At the ML-r2SCAN level, Sr in Co at 600 K shows a free energy of segregation to grain boundaries of -2.00 eV. At the ML-r2SCAN level, copper containing dissolved iron at 650 kelvin shows a free energy of segregation to grain boundaries of -0.14 eV. At the ML-r2SCAN level, aluminum containing dissolved tellurium at 550 kelvin shows a free energy of segregation to grain boundaries of -1.09 eV. At the ML-r2SCAN level, gold containing dissolved iridium at 500 kelvin shows a free energy of segregation to grain boundaries of -0.06 eV. At the ML-r2SCAN level, ruthenium containing dissolved scandium at 550 kelvin shows a free energy of segregation to grain boundaries of -0.57 eV. At the ML-r2SCAN level, K in Ni at 650 K shows a free energy of segregation to grain boundaries of -2.00 eV. According to ML-r2SCAN, titanium containing dissolved phosphorus at 850 kelvin has a free energy of segregation to grain boundaries of -0.66 eV. According to ML-r2SCAN, silver containing dissolved barium at 550 kelvin has a free energy of segregation to grain boundaries of -1.38 eV. According to ML-r2SCAN, Br in Ni at 900 K has a free energy of segregation to grain boundaries of -1.23 eV. At the ML-r2SCAN level, platinum containing dissolved iridium at 850 kelvin shows a free energy of segregation to grain boundaries of 0.05 eV. At the ML-r2SCAN level, Rh in Cu at 650 K shows a free energy of segregation to grain boundaries of -0.13 eV. At the ML-r2SCAN level, cobalt containing dissolved bromine at 800 kelvin shows a free energy of segregation to grain boundaries of -1.19 eV. According to ML-r2SCAN, Be solute in hcp Co at 500 K has a free energy of segregation to grain boundaries of -0.28 eV. According to ML-r2SCAN, nickel containing dissolved carbon at 900 kelvin has a free energy of segregation to grain boundaries of -0.79 eV. At the ML-r2SCAN level, copper containing dissolved gold at 400 kelvin shows a free energy of segregation to grain boundaries of -0.34 eV. At the ML-r2SCAN level, tantalum containing dissolved ruthenium at 600 kelvin shows a free energy of segregation to grain boundaries of -0.44 eV.